Estimates, from a fitted model

Columns: ML-estimated shear modulus [GPa]; ML-estimated characteristic Debye temperature [K]; ML-estimated bulk modulus K [GPa]; ML-estimated Young modulus [gigapascals]; ML-estimated indentation hardness [gigapascals]
HfGdH4: 49 359 92 119 4.55
Na3In3As4: 18 217 35.3 44.3 1.89
MoNiCa2O6: 71 508 148 182 8.1
AuInFe: 32 201 104 90 3.05
Ge2H6PbO6: 15 269 32.4 40.0 2.10
ZnCs3F5: 11 181 23.8 28.7 1.20
Er2PdK2O6: 54 380 108 140 7.3
Sb2PdRuS2: 56 328 111 144 6.6